Estimates for ideal, clean interfaces

{"formula": "I4/mcm CuAl2(101) on P63/m Si3N4(10-10)", "xc": "estimated r2SCAN+rVV10", "remark": "this method failed a lab check: work of separation", "W_sep [J/m^2]": 2.32}
{"formula": "cubic YH2 (111)/cubic K2SiF6 (111)", "xc": "estimated r2SCAN+rVV10", "remark": "this method failed a lab check: work of separation", "W_sep [J/m^2]": 0.17}
{"formula": "orthorhombic CaMnO3 (010)/cubic Rb2TeCl6 (100)", "xc": "estimated r2SCAN+rVV10", "W_sep [J/m^2]": 0.49}
{"formula": "hexagonal LaCu2 (0001)/hexagonal Cr2AlC (0001)", "xc": "estimated r2SCAN+rVV10", "W_sep [J/m^2]": 3.75}
{"formula": "C15 MgCu2 (111)/hexagonal TaB2 (0001)", "xc": "estimated r2SCAN+rVV10", "W_sep [J/m^2]": 4.02}
{"formula": "hexagonal Co (0001)/palmierite-type Ba3P2O8 (0001)", "xc": "estimated r2SCAN+rVV10", "remark": "this method failed a lab check: work of separation", "W_sep [J/m^2]": 0.4}
{"formula": "Pm-3m MgPd(111) on Fm-3m NbN(100)", "xc": "estimated r2SCAN+rVV10", "W_sep [J/m^2]": 1.9}
{"formula": "tetragonal Hf5Te4 (110)/rhombohedral SnSb2Te4 (0001)", "xc": "estimated r2SCAN+rVV10", "remark": "this method failed a lab check: work of separation", "W_sep [J/m^2]": 0.61}
{"formula": "P-6m2 ZrTe(10-11) on P6222 TaGe2(10-11)", "xc": "estimated r2SCAN+rVV10", "W_sep [J/m^2]": 2.49}
{"formula": "cubic HoTe (100)/cubic BaZrO3 (110)", "xc": "estimated r2SCAN+rVV10", "remark": "this method failed a lab check: work of separation", "W_sep [J/m^2]": 1}
{"formula": "WC-type MoP (0001)/cubic YB6 (111)", "xc": "estimated r2SCAN+rVV10", "W_sep [J/m^2]": 3.87}
{"formula": "P-6m2 TaN(10-11) on P-3m1 Co2AlSi2(01-11)", "xc": "estimated r2SCAN+rVV10", "W_sep [J/m^2]": 3.47}